Machine-learning estimates for possibly hypothetical materials (not simulated directly).

tetragonal Bi$_{2}$InTl$_{2}$Ti$_{12}$Ta$_{6}$As (001) surface in I4/mmm
functional: ML-r2SCAN
surface energy: 0.43 J/m2